Q: What does ML-r2SCAN meta-GGA give for orthorhombic BaTb7Sn9Pt12 (Pnma, orthorhombic)?
A: The bulk modulus B is 112 GPa.

Q: What does ML-r2SCAN meta-GGA give for tetragonal La4Sc14Al3In9Sn2 (P4/mmm, tetragonal)?
A: The G is 38.6 GPa.

Task: estimate the ML-r2SCAN meta-GGA result for cubic Ta3Al2N (P4_132, cubic).
Answer: αV/3 at 300 K 6.5 ×10⁻⁶ K⁻¹

Task: estimate the ML-HSE06 hybrid DFT result for orthorhombic KReO4 (Pbcn, orthorhombic).
Answer: estimated VBM–CBM gap 5.65 eV

Task: estimate the ML-r²SCANh result for orthorhombic AgPdO3 (Cmmm, orthorhombic).
Answer: formation energy from the elements -0.34 eV atom⁻¹

Q: What does ML-r²SCAN+rVV10 give for Ba and In on each other's sites in Ba3In2N4 (C2/c) (charge: 0)?
A: The swap energy ΔE_swap for two nearby atoms is 2.58 eV.

Task: estimate the ML-r2SCAN meta-GGA result for Pd/Si site exchange in orthorhombic Pd2Si (Pnma, orthorhombic) (charge: 0).
Answer: swap energy ΔE_swap for two nearby atoms 2.66 eV

Task: estimate the ML-r²SCAN+rVV10 result for BL CuAsP2Se6 (remark: this method failed a lab check).
Answer: work of separation 0.281 J m⁻²

Task: estimate the ML-r2SCAN meta-GGA result for amorphous SiO2/HfO2 with an oxide layer of 75% In and 25% Sn (remark: a learned potential made the glass; this method failed a lab check; the HfO2 is largely crystalline).
Answer: threshold-voltage change (ΔVTH) -0.126 V

Q: What does ML-HSE06 hybrid DFT give for hexagonal LaGa3O6 (P6_3/mmc, hexagonal)?
A: The estimated VBM–CBM gap is 4.08 eV.

Task: estimate the ML-r²SCAN+rVV10 result for the MoB2(10−14)–W(110) interface (remark: this method failed a lab check).
Answer: work of separation 4.76 J m⁻²

Q: What does ML-r²SCAN+rVV10 give for the orthorhombic AgHgSI(001) surface (Pmma, orthorhombic) (from the bulk band edges)?
A: The IP is 6.03 eV.

Q: What does ML-r2SCAN meta-GGA give for Mo/La site exchange in monoclinic La2MoO6 (C2/c, monoclinic) (charge: 0)?
A: The swap energy ΔE_swap for two nearby atoms is 3.55 eV.

Task: estimate the ML-r2SCAN meta-GGA result for the (0001) surface of Tb5Bi4 (R-3m).
Answer: surface energy per unit area 0.79 J m⁻²

Task: estimate the ML-r²SCAN+rVV10 result for bilayer ZnAu2Se4 (space group 160) (remark: this method failed a lab check).
Answer: work of separation 0.340 J m⁻²

Q: What does ML-r²SCAN+rVV10 give for HfTiS6 (Pm)?
A: The estimated VBM–CBM gap is 0.86 eV.

Q: What does ML-r2SCAN meta-GGA give for Fe78B18Al4 amorphous alloy (remark: a learned potential made the glass)?
A: The energy of formation ΔEf is 0.02 eV atom⁻¹.

Task: estimate the ML-r2SCAN meta-GGA result for Sc2Ir5InB2 (P4/mbm).
Answer: G 115 GPa

Task: estimate the ML-r2SCAN meta-GGA result for crystalline RuTi on top of amorphous Al2O3 (remark: a learned potential made the glass; this method failed a lab check).
Answer: EWF 4.12 eV

Q: What does ML-r2SCAN meta-GGA give for tetragonal PtBe2 (I4/mmm, tetragonal)?
A: The G is 87 GPa.

Task: estimate the ML-HSE06 hybrid DFT result for Li3HgZn2InGeTe8 (P222).
Answer: estimated VBM–CBM gap 1.35 eV

Q: What does ML-r2SCAN meta-GGA give for trigonal CaCoAgCl6 (P3, trigonal)?
A: The effective mass of holes is 6.1 m_0.

Task: estimate the ML-r2SCAN meta-GGA result for the point defect Va_Cu[0] in monoclinic K2Cu2ThPo4 (C2/m, monoclinic) (under copper-rich conditions).
Answer: formation energy 0.05 eV

Task: estimate the ML-r²SCAN+rVV10 result for monoclinic InSiS3 (C2/m, monoclinic).
Answer: effective mass of holes 1.19 m_0

Q: What does ML-r²SCAN+D3 give for a-Se84Sb10S6 (remark: a learned potential made the glass)?
A: The per-atom formation energy is 0.05 eV atom⁻¹.

Q: What does ML-r²SCAN+rVV10 give for Ta(110) on Ti-ended Ti2SC(0001) (211 MAX structure) (remark: this method failed a lab check)?
A: The work of separation is 4.52 J m⁻².

Task: estimate the ML-r²SCAN with hybrid band edges result for InP with an amorphous Si0.6Mg0.4O1.6 overlayer (remark: a learned potential made the glass; this method failed a lab check).
Answer: conduction band offset (Si0.6Mg0.4O1.6 minus InP) 3.67 eV

Task: estimate the ML-HSE06 hybrid DFT result for the (10-11) surface of K3InCl6 (P-31c) (from the bulk band edges).
Answer: IP 7.64 eV

Q: What does ML-r2SCAN meta-GGA give for Co56B25Sc19 amorphous alloy (remark: a learned potential made the glass)?
A: The energy of formation ΔEf is -0.17 eV atom⁻¹.

Q: What does ML-r²SCAN+rVV10 give for BL TaNi2S2 (remark: this method failed a lab check)?
A: The work of separation is 0.379 J m⁻².

Q: What does ML-r²SCAN+rVV10 with HSE06 band edges give for the point defect S_Cl in orthorhombic ScOCl (Pmmn, orthorhombic) (remark: further charges may be stable)?
A: The (+/0) thermodynamic transition level above the valence band edge is 1.90 eV.

Task: estimate the ML model of a learned potential result for a-Ge28Se27Si26Te19.
Answer: density 4.18 g/cm³